Estimates, from a fitted model

The ML-estimated ionisation energy of TlZnCdBr₅ lies near 7.38 eV.

trigonal Na₅Cr₂O₆ (P-31m) has an ML-estimated characteristic Debye temperature of 416 kelvins.

By comparison, the ML-estimated bulk modulus of Sr4AsSbTe is 36 GPa.

Actually the ML-estimated elastic constant C44 of Sb₆.₃₂Te₀.₆₈Mo₃ is 69 GPa.

The ML-estimated Young's modulus of Co₁.₅₆Mn₂.₄₄ is 180 GPa.

The ML-estimated thermal conductivity of MgBe₂Sb₁.₂₂As₀.₇₈ (room temperature) is 5.4 W/(m K).

entry: Ni0.9Pd0.1 (Fm-3m) | ML-estimated elastic constant C12 | 202 GPa

The room-temperature ML-estimated bulk modulus of Rb₂Mn₃S₄ comes to 25.3 GPa.

For comparison, cubic Cd(MgN)₂ (Pn-3m) has an ML-estimated bulk modulus B of 101 GPa.

Right, the ML-estimated average atomic volume of GdRhO₃ is 11.03 Å³.

In what follows, the ML-estimated static dielectric constant of NdAuO3 (Pbcm) is taken as 14.5.

triclinic InC₄O₂F₂ (P-1) is associated with an ML-estimated average volume per atom of 14.21 Å³.